Surrogate-model predictions

Calculations on the 0 state of Mg substituting Si and migrating via a Si vacancy in SiC (space group P63mc) (4H) with ML-estimated r2SCAN yield an activation energy for migration of 5.17 eV. With ML-estimated HSE06, we obtain for the Re_W-Ta_W pair in 2H-WSe2 (space group P63/mmc) a binding energy (positive if they attract) (Fermi level at mid-gap) of 0.37 eV. With ML-predicted HSE06, we obtain for interstitial Cu next to interstitial Na in α-Al2O3 a binding energy (Fermi level at the valence band's top) of -0.9 eV. With ML-predicted HSE06, we obtain for the In_Hf-La_Hf complex in monoclinic HfO2 (space group P21/c) a binding energy for E_F pinned at the conduction band's bottom of -0.06 eV. Calculations on Al interstitial carrying total charge -1 in GaAs (zinc-blende) with estimated r2SCAN yield an energy barrier for diffusion (excluding formation) of 1.12 eV. Calculations on the Lu_Si-Te_Si complex in diamond cubic Si (space group Fd-3m) with ML-predicted HSE06 yield an association energy for Lu_Si(-1) + Te_Si(+1) → Lu_Si–Te_Si(0) of 1.12 eV. With surrogate HSE06, we obtain for interstitial Li next to interstitial N in alpha-quartz SiO2 (remark: shallow levels aren't counted) a +1/0 level, VBM-referenced of 2.41 eV. With surrogate HSE06, we obtain for Al on the N sublattice directly beside Mn substituting for Al in wurtzite AlN (space group P63mc) an energy released by the reaction Al_N(-2) + Mn_Al(-1) → Al_N–Mn_Al(-3) of 0.07 eV. With ML-predicted HSE06, we obtain for a complex of the As-on-Zr substitution and a vacancy on the Zr sublattice at nearest-neighbour separation in HfZrO4 (space group Pc) (an ordered alloy) (remark: shallow levels aren't counted) a thermodynamic charge transition level (-5/-7) from the valence band of 5.26 eV. Calculations on interstitial chromium beside titanium in place of one indium atom in zinc-blende InP (space group F-43m) with surrogate HSE06 yield an energy gain upon Ti_In(+1) + Cr_i(+2) → Ti_In–Cr_i(+3) of -0.5 eV. Calculations on Si on the La site paired with interstitial N in hexagonal La2O3 with surrogate HSE06 yield a neutral complex dissociation energy of 3.05 eV. Calculations on the nearest-neighbour configuration of a single Re atom replacing Si and a vacant Hf site in hafnon (HfSiO4) with ML-estimated HSE06 yield a complex binding energy, Re_Si(+2) + v_Hf(-4) → Re_Si–v_Hf(-2) of 3.39 eV. With surrogate HSE06, we obtain for Cu on Ce's site next to Mn on Ce's site in ceria (CeO2) (remark: shallow levels aren't counted) a ε(-4/-5) above the valence band maximum of 2.93 eV. With surrogate HSE06, we obtain for the -2 state of Ti_Ga + V_Ga complex in zinc-blende GaSb a migration barrier of 1.89 eV. With ML-predicted r2SCAN, we obtain for the C_N-V_N pair in charge state 0 in Si3N4 (β-phase) a migration energy of 5.1 eV. Calculations on Ca on B's site next to Y on B's site in bulk hexagonal BN with ML-predicted HSE06 yield a complex binding energy, Ca_B(+1) + Y_B(0) → Ca_B–Y_B(+1) of 1.75 eV. Calculations on a nearest-neighbor pair of a Na interstitial and Te substituting for O in bixbyite In2O3 with ML-predicted HSE06 yield a binding energy when E_F lies at mid-gap of 0.2 eV. With ML-predicted HSE06, we obtain for substitutional Mg on the Ga site in the first coordination shell of Sr occupying one Ga site in wurtzite GaN (space group P63mc) an energy released by the reaction Mg_Ga(0) + Sr_Ga(+1) → Mg_Ga–Sr_Ga(+1) of 0.71 eV. With estimated HSE06, we obtain for the S interstitial in the 0 charge state in wurtzite BeO a migration barrier of 1.52 eV. Calculations on the +1 state of the I_O–V_O complex in TiO2 (anatase) with ML-predicted r2SCAN yield an activation energy for migration of 2.88 eV. With estimated HSE06, we obtain for vanadium (V, which isn't a vacancy) on Si's site next to a vacancy of Ge in zinc-blende SiGe (space group F-43m) (an ordered alloy) (remark: shallow levels aren't counted) a transition level above valence band (-1/-2) of 0.7 eV. With ML-HSE06, we obtain for the nearest-neighbour pair of Te on the O sublattice and a single N atom replacing O in antiferrodistortive SrTiO3 a fixed-charge binding energy (q = +4) of 0.89 eV. With surrogate HSE06, we obtain for lutetium substituting for zirconium beside barium in place of one zirconium atom in monoclinic ZrO2 a binding energy of the -1 complex of 0.36 eV. Calculations on lanthanum migration by the interstitial mechanism in C (space group Fd-3m) (diamond-cubic, charge +1) with ML-estimated r2SCAN yield a migration enthalpy of 3.24 eV. Calculations on interstitial molybdenum diffusion in SnO2 (space group P42/mnm) (rutile, charge +4) with ML-r2SCAN yield a kinetic barrier to long-range diffusion of 1.37 eV. Calculations on Na occupying one In site directly beside one F atom in an interstitial position in InGaZnO4 (space group P2/m) (an ordered alloy) with ML-estimated HSE06 yield a binding energy (positive if they attract) (Na_In(-2) + F_i(0) → Na_In–F_i(-2)) of 0.79 eV. Calculations on W on the Cu site beside Cl substituting for O in cuprite Cu2O with ML-estimated HSE06 yield a binding energy (positive if they attract) (Cl_O(-1) + W_Cu(0) → Cl_O–W_Cu(-1)) of 0.51 eV. Calculations on interstitially diffusing Hf with charge +4 in Y2O3 (space group Ia-3) (bixbyite) with ML-estimated r2SCAN yield a migration barrier of 2.07 eV. With estimated r2SCAN, we obtain for interstitial Bi atoms in charge state +1 in bulk 2H-WS2 a diffusion barrier of 1.27 eV. With ML-HSE06, we obtain for a nearest-neighbor pair of a vacancy on the oxygen site and selenium at a nitrogen site in orthorhombic Si2N2O a neutral-state association energy of 1.27 eV. Calculations on the Lu_Ga-Se_O complex in β-Ga2O3 with estimated HSE06 yield an association energy for Lu_Ga(0) + Se_O(0) → Lu_Ga–Se_O(0) of -0.3 eV.